Estimates from a network trained on simulations:

ML-r2SCAN+rVV10 with HSE06 band edges gives P4/mbm Hf3Si2(111) on Ia-3 Lu2O3(110) (remark: this method failed a lab check) an electron barrier of 1.3 eV.
ML-r2SCAN+rVV10 with HSE06 band edges gives a C15 PrPt2(100) contact to cubic ScN(100) (remark: this method failed a lab check; 4f levels left out) an electron barrier of 0.1 eV.
ML-r2SCAN+rVV10 with HSE06 band edges predicts that an orthorhombic YSi(010) contact to cubic PbS(100) (remark: this method failed a lab check) has an electron barrier of -0.4 eV.
ML-r2SCAN+rVV10 with HSE06 band edges gives Pnma ZrPtGe(001) on R-3c Al2O3(0001) (remark: this method failed a lab check) an electron barrier of 4.2 eV.
ML-r2SCAN+rVV10 with HSE06 band edges predicts that a monoclinic Pt3Si(11-1) contact to trigonal Pr2O3(01-11) (remark: this method failed a lab check; 4f levels left out) has an electron barrier of 2.6 eV.
ML-r2SCAN+rVV10 with HSE06 band edges gives Fm-3m HoAs(100) on Cmcm BaPdS2(110) (remark: this method failed a lab check; 4f levels left out) an electron barrier of 0.2 eV.
ML-r2SCAN+rVV10 with HSE06 band edges gives a cubic YMg(100) contact to cubic CaS(100) (remark: this method failed a lab check) an electron barrier of 0.2 eV.
ML-r2SCAN+rVV10 with HSE06 band edges gives an orthorhombic Ru2Si(001) contact to trigonal Pd3P2S8(0001) (remark: this method failed a lab check) an electron barrier of 0.9 eV.
ML-r2SCAN+rVV10 with HSE06 band edges gives a tetragonal CoSn2(110) contact to trigonal SiO2(10-10), fit 4 (remark: this method failed a lab check) an electron barrier of 3.8 eV.
ML-r2SCAN+rVV10 with HSE06 band edges gives a hexagonal Mo2GaC(0001) contact to cubic SrSe(100) (remark: this method failed a lab check) an electron barrier of 0.2 eV.
ML-r2SCAN+rVV10 with HSE06 band edges gives Cmcm CrB(010) on Immm Rb2PtS2(001) (remark: this method failed a lab check) an electron barrier of 1.3 eV.
ML-r2SCAN+rVV10 with HSE06 band edges gives Cmcm ScSi(111) on Ia-3 Lu2O3(110) (remark: this method failed a lab check) an electron barrier of 1.6 eV.